Predictions of a model fitted to DFT for known or invented materials:

* trigonal Fe2Ir3Au3 [P3112]: ML-r2SCAN meta-GGA estimated energy gap 0.00 eV
* CaSnO3/PbSnO3 on BaSnO3(001): an ML model of a dielectric-dependent hybrid + spin-orbit coupling (remark: this method failed a lab check) VBO (CaSnO3 relative to PbSnO3) -1.09 eV
* Ga2Bi12Se9S11 [P1], at 300 K: ML-r2SCAN+rVV10 isotopically pure κ_ph 0.75 W m⁻¹ K⁻¹
* (101) orthorhombic CuN surface [Pbca]: ML-r2SCAN meta-GGA surface energy γ 0.60 J/m^2
* fcc Au(111) contact on cubic GaP(110): ML-r2SCAN+rVV10 with HSE06 band edges (remark: this method failed a lab check) n-type barrier height 1.34 eV
* rhombohedral CsTmS2 [R-3m], point defect F_{S}, in the growth that favours it most: ML-r2SCAN+rVV10 with HSE06 band edges (remark: further charges may be stable) ΔH_f (E_F = E_VBM + E_g/2) -0.31 eV
* triclinic LuSbAs2Ir2 [P-1]: ML-r2SCAN meta-GGA modulus of rigidity (G) 65 GPa
* rhombohedral ZnCN2 [R-3m]: ML-r2SCAN meta-GGA (remark: without LO-TO splitting) maximum zone-center phonon frequency (no LO-TO splitting) 2030 cm-1
* In0.25Ga0.75As0.75Sb0.25/Al0.125In0.875P heterojunction, strained to GaAs (001): ML-HSE06 + spin-orbit coupling (remark: this method failed a lab check) CBO (In0.875Al0.125P relative to In0.25Ga0.75As0.75Sb0.25) 0.18 eV
* tetragonal PbU2O2 [I4/mmm]: ML-r2SCAN meta-GGA estimated energy gap 0.00 eV
* rhombohedral Ba2Co2PaO6 [R-3m]: ML-r2SCAN meta-GGA modulus of rigidity (G) 36.5 GPa
* monoclinic In3NpF7 [Cm]: ML-r2SCAN meta-GGA heat of formation -2.78 eV/atom
* triclinic Ca3Fe2Ti2O12 [P1]: ML-r2SCAN meta-GGA bulk modulus B 170 GPa
* (11-22) hexagonal FeAl2 surface [P63/mmc]: ML-r2SCAN meta-GGA work function 4.33 eV
* (001) Dion–Jacobson phase CsSr2Nb3O10 surface: ML-r2SCAN meta-GGA ionisation energy 4.34 eV
* orthorhombic Zn3CdHg2Te6 [Ibca], point defect Te_{Zn}: ML-r2SCAN+rVV10 with HSE06 band edges (remark: further charges may be stable) trap level E_t − E_v (0/+1) 0.30 eV
* amorphous 64.5SrO·28TeO2·7.5Al2O3: ML-r2SCAN meta-GGA (remark: a learned potential made the glass) estimated E_gap (incl. tail states) 3.06 eV
* Na2CrO4 [Pnma], (111) surface, from the bulk band edges: ML-r2SCAN meta-GGA ionisation energy 6.74 eV
* orthorhombic Be2Cd3HgS6 [P212121]: ML-r2SCAN+rVV10 m_e* 0.241 m_0
* hexagonal Zr3RhPdAuZn3 [P-6], Zr_Rh + Rh_Zr antisite pair, charge: 0: ML-r2SCAN meta-GGA energy required to interchange two atoms on nearby lattice sites 2.03 eV
* LiTiAu6 [Fm-3m]: ML-r2SCAN meta-GGA heat of formation -0.30 eV/atom
* GaSb0.25As0.75/Al0.5In0.5As heterojunction, strained to Ge (110): ML-HSE06 + spin-orbit coupling (remark: this method failed a lab check) CBO (In0.5Al0.5As relative to GaAs0.75Sb0.25) -0.06 eV
* (11-20) rhombohedral Sr3ErIrO6 surface [R-3c], from the bulk band edges: ML-r2SCAN meta-GGA (remark: 4f levels left out) ionisation energy 2.46 eV
* (0001) hexagonal Zn2AlB6 surface [P6/mmm]: ML-r2SCAN+rVV10 work function 4.63 eV
* tetragonal Ti2SiO6 [P42/mnm], point defect V_{O} (q = 0), O-rich: ML-r2SCAN meta-GGA E_f 4.98 eV
* cubic Ac3Ag3As4 [I-43d], temperature: 300: ML-r2SCAN meta-GGA isotope-pure κ_ph at room temperature, averaged over directions (BTE, r2SCAN) 1.22 W m⁻¹ K⁻¹
* amorphous Sb49Te24Se27: ML-r2SCAN meta-GGA (remark: a learned potential made the glass) static k value 40.5
* single-layer PtSe2 on a Pd(100) electrode: ML-r2SCAN+rVV10 with HSE06 band edges (remark: this method failed a lab check) n-type barrier height 1.12 eV
* hexagonal Na2Lu3CdFe3O11 [P63cm]: ML-r2SCAN meta-GGA bulk modulus B 130 GPa
* Y2GaRh5 [R-3m]: ML-DFT (PBEsol) intrinsic resistivity at 300 K 55 μΩ·cm
* (11-1) monoclinic LaBiW2O9 surface [P21/c]: ML-r2SCAN meta-GGA ionisation energy 7.20 eV
* orthorhombic AgAlO2 [Pna21], point defect H_{i}: ML-HSE06 hybrid DFT (remark: further charges may be stable) trap level E_t − E_v (0/+1) 2.35 eV